Output of a DFT surrogate (not first-principles results):

Formula & Theory & Remark & Conduction band lineup (BaTiO$_{3}$ measured from RbPrSe$_{2}$) [eV] \\
\hline
R3m BaTiO$_{3}$(11$\bar{2}$0)/R$\bar{3}$m RbPrSe$_{2}$(0001) heterojunction, lattice match 3 & ML-r2SCAN+rVV10 with HSE06 band edges & 4f levels left out & -1.85 \\